Machine-learning estimates, not calculations

Task: estimate the ML-estimated hybrid DFT (HSE06) result for the carbon–hafnium complex (Cᵢ–Hf(C)) in 4H-carborundum.
Answer: binding energy (positive if they attract) (Hf_C(0) + C_i(+1) → Hf_C–C_i(+1)) 1.58 eV

Task: estimate the ML-predicted hybrid DFT (HSE06) result for the lithium–carbon complex (Liᵢ–C(Hf)) in monoclinic hafnium(IV) oxide (No. 14).
Answer: binding energy (positive if they attract) (C_Hf(+2) + Li_i(+1) → C_Hf–Li_i(+3)) 0.8 eV